Estimated by a model fitted to DFT

LaAlO3 in R-3c, interstitial manganese diffusion, rhombohedral, charge +3 / surrogate r2SCAN / energy barrier for diffusion (excluding formation): 1.54 eV
Ga2O3 in C2/m, interstitial Ag atoms with charge +2, β-phase / ML-predicted r2SCAN / migration barrier: 0.29 eV
La2O3 in P-3m1, Se migration by the vacancy mechanism, hexagonal, on O's site, paired with a vacancy of O, charge 0 / ML-estimated r2SCAN / rate-limiting migration barrier: 2.93 eV
GaSb in F-43m, interstitial Mo diffusion, zinc-blende, charge +1 / estimated r2SCAN / migration barrier: 0.98 eV
BeO in P63mc, Ti interstitial [+2], wurtzite / estimated HSE06 / migration enthalpy: 1.24 eV
WS2, interstitial I in charge state +3, bulk 2H / ML-predicted r2SCAN / energy barrier for diffusion (excluding formation): 1.43 eV
ZnTe, interstitial W atom, q = +2, zinc-blende / ML-estimated HSE06 / migration barrier: 1.21 eV
monoclinic ZrO2, Na interstitial in the +1 charge state / estimated r2SCAN / migration energy: 2.34 eV
SiC in P63mc, Fe on Si moving with a neighbouring V_Si in the +3 charge state, 4H / ML-estimated r2SCAN / energy barrier for diffusion (excluding formation): 5.28 eV
rock-salt MgO, mobile interstitial C in the +2 charge state / estimated HSE06 / hopping barrier for long-range diffusion: 2.28 eV
Sc2O3 in Ia-3, Cu migration by the interstitial mechanism, bixbyite, charge +2 / ML-r2SCAN / energy barrier for diffusion (excluding formation): 1.14 eV
C in Fd-3m, K_C + V_C complex in the +1 charge state, diamond-cubic / surrogate r2SCAN / migration barrier: 8.82 eV
ZnO in P63mc, Fe atom at an interstitial site in charge state +1, wurtzite / estimated HSE06 / hopping barrier for long-range diffusion: 0.47 eV
Ge in Fd-3m, interstitial Si atoms in charge state +2, diamond-cubic / surrogate r2SCAN / hopping barrier for long-range diffusion: 1.1 eV
HfO2 in Pca21, mobile interstitial Fe carrying total charge 0, polar orthorhombic / ML-r2SCAN / diffusion barrier: 1.43 eV
β-Si3N4, Pd(i), q = +1 / estimated r2SCAN / hopping barrier for long-range diffusion: 0.18 eV
rhombohedral YOF, Fe_i, q = 0 / ML-r2SCAN / long-range migration barrier: 1.24 eV
SiGe, Ru in interstitial configuration [+1], ordered zinc-blende / ML-predicted r2SCAN / migration enthalpy: 0.9 eV
AlAs in F-43m, Zr migration by the interstitial mechanism, zinc-blende, charge +4 / ML-predicted r2SCAN / rate-limiting migration barrier: 2.15 eV
Y3Al5O12 in Ia-3d, interstitial nickel diffusion, garnet, charge +3 / surrogate HSE06 / hopping barrier for long-range diffusion: 0.94 eV
Rh in Fm-3m, Zr hopping via vacancies, fcc, on Rh's site, paired with a vacancy of Rh / surrogate r2SCAN / hopping barrier for long-range diffusion: 1.93 eV
Al in Fm-3m, titanium hopping via vacancies, fcc, on Al's site, paired with a vacancy of Al / surrogate r2SCAN / activation energy for migration: 1.38 eV
LiTaO3, interstitial Si atoms [+4], rhombohedral / ML-estimated r2SCAN / rate-limiting migration barrier: 2.57 eV
HfZrO4 in Pc, interstitial Ta atom in the 0 charge state, ordered ferroelectric / ML-HSE06 / diffusion barrier: 1.95 eV